| crystal | symmetry | system | method | remark | transition level above valence band (0/-1) [eV] |
|---|---|---|---|---|---|
| AlCsS2 | C2/c | missing cesium atom (VCs) | ML-hybrid DFT (HSE06) | further charges may be stable | 0.6 |
| Ba5Sb4 | Cmce | oxygen on the antimony site (OSb) | ML-r2SCAN+rVV10 with HSE06 band edges | further charges may be stable | 0.4 |